Surrogate-model predictions for real and hypothetical materials (not calculations)

| Formula | Symmetry | Case | Theory | Remark | Result |
|---|---|---|---|---|---|
| Pb(001) on ZrN(110) (rock salt structure) | - | - | ML-r²SCAN+rVV10 | this method failed a lab check | ideal work of separation (W_sep) 1.71 J m-2 |
| AlAs/Si0.8125Ge0.1875 grown on Si(001) | - | - | ML-HSE06+SOC | this method failed a lab check | valence band lineup (AlAs measured from Si0.8125Ge0.1875) -0.28 eV |
| In0.0625Al0.6875Ga0.25Sb/In0.1875Ga0.8125As0.3125Sb0.6875 grown on AlSb(001) | - | - | ML-HSE06+SOC | this method failed a lab check | conduction band lineup (In0.1875Ga0.8125As0.3125Sb0.6875 measured from In0.0625Al0.6875Ga0.25Sb) -0.94 eV |
| MgMnV(PO4)2F2 | P-1, #2 | - | ML-r²SCAN+U | without LO-TO splitting | highest-frequency Γ mode without LO–TO splitting 1109 1/cm |
| Tl(0001) on a NaTaO3(010) substrate | - | - | ML-r²SCAN+rVV10 with HSE06 band edges | - | barrier height Φ_Bn 0.43 eV |
| W5ReGe12 | Cmmm, #65 | (100) slab | an ML model of the study of adsorption in HSE06+D4 (starting from r²SCAN's structures) | - | HSE06+D4 adsorption energy of chlorine -1.23 eV |
| C12H11Br2CuN3 | P21, #4 | - | ML-r²SCAN+rVV10 | - | formation enthalpy -0.05 eV/atom |
| AgZn/BAs(001) metal-semiconductor junction | - | - | ML-r2SCAN meta-GGA | - | interfacial energy per unit area (γ_int) 0.71 J m-2 |
| SrCr2As2 | I4/mmm, #139 | - | ML-r2SCAN meta-GGA | - | formation enthalpy -0.71 eV/atom |
| Y2NiGa3Al4 | P2, #3 | - | ML-r2SCAN meta-GGA | - | plasma frequency 3.58 eV |
| orthorhombic ZrSi(010)/cubic MgAl2O4(111) stack | - | - | ML-r²SCAN+rVV10 with HSE06 band edges | this method failed a lab check | barrier height Φ_Bn 3.00 eV |
| orthorhombic SrSn(111)/trigonal HfS2(0001) stack | - | - | ML-r²SCAN+rVV10 with HSE06 band edges | this method failed a lab check | barrier height Φ_Bn 0.24 eV |
| Br in Mo at 650 K | - | - | ML-r2SCAN meta-GGA | - | ΔG_seg at grain boundaries -1.74 eV |
| a-Nb2O5-Ta2O5-TiO2 (molar ratio 53.6:28.2:18.2) | - | - | ML-r²SCAN+rVV10 | a learned potential made the glass | energy of formation ΔE_f -2.94 eV/atom |
| HfTi2Ge3F18 | P-1, #2 | - | ML-r2SCAN meta-GGA | - | electron effective mass 25.4 m_e |
| Ni(001) on a TiSi-terminated Ti5Si3(10−11) substrate | - | - | ML-r²SCAN+rVV10 | this method failed a lab check | ideal work of separation (W_sep) 4.41 J m-2 |
| Pu6Mn23 | R-3m | neutral Mn vacancy, Mn-rich | ML-r2SCAN meta-GGA | - | E_form 1.25 eV |
| Al(111) on a Mo-terminated MoB2(0001) substrate | - | - | ML-r²SCAN+rVV10 | this method failed a lab check | ideal work of separation (W_sep) 4.08 J m-2 |
| SrCaMgTeO6 | Pc, #7 | (10-1) slab | ML-r2SCAN meta-GGA | - | E_surf 1.48 J m-2 |
| a-Si0.81B0.19O0.29N1.08 | - | - | ML-r2SCAN meta-GGA | a learned potential made the glass | low-frequency dielectric constant 7.25 |
| film of Sc0.6Ge0.4O1.7 on GaN | - | - | ML-r²SCAN with hybrid band edges | a learned potential made the glass; this method failed a lab check | CBO (Sc0.6Ge0.4O1.7 minus GaN) 1.67 eV |
| Y3AgSiSe7 | R3, #146 | (02-21) slab | ML-r²SCAN+rVV10 | - | E_surf 0.69 J m-2 |
| CaSn4O9 | P4/n, #85 | - | ML-PBEsol+U | without LO-TO splitting | highest-frequency Γ mode without LO–TO splitting 758 1/cm |
| AgLuS2 | C2/c, #15 | - | ML-HSE06 hybrid DFT | - | ε_inf 6.29 |
| RhSb/diamond(110) metal-semiconductor junction | - | - | ML-r²SCAN with HSE06 band edges | this method failed a lab check | barrier height Φ_Bn 4.16 eV |
| amorphous Sb17Ge19As5Se59 | - | - | an ML model of a learned potential | - | mass per unit volume 4.60 g cm⁻³ |
| TiN(100)/1L SnSe2 contact | - | - | ML-r²SCAN+rVV10 with HSE06 band edges | this method failed a lab check | barrier height Φ_Bn 0.01 eV |
| a-Te62Ge14Si12S12 | - | - | ML-r²SCAN+D3 | a learned potential made the glass | predicted electronic band gap ignoring tail states 1.12 eV |
| Cs2SiSe3 | C2/m, #12 | Cs/Si site exchange, charge: 0 | ML-r2SCAN meta-GGA | - | swap energy ΔE_swap for two nearby atoms 3.31 eV |
| a-S48Sb37Ge9As6 | - | - | ML-r²SCAN+rVV10 | a learned potential made the glass | elastic modulus 21.7 GPa |
| In0.25Al0.75As/Al0.9375Ga0.0625As on InP(001) | - | - | ML-HSE06+SOC | this method failed a lab check | valence band lineup (In0.25Al0.75As measured from Al0.9375Ga0.0625As) 0.02 eV |
| Bi2NiS5 | C2/m, #12 | - | ML-HSE06 hybrid DFT | - | predicted band gap E_g 0.75 eV |